Surrogate-model predictions (not calculations):

ZnH₂ (zinc hydride) (Pbcn) / ML-r²SCAN / shear modulus 29 GPa
Al₂CoCu₁₅S₃O₉ (P1) / ML-r²SCAN+rVV10 / shear modulus 17 GPa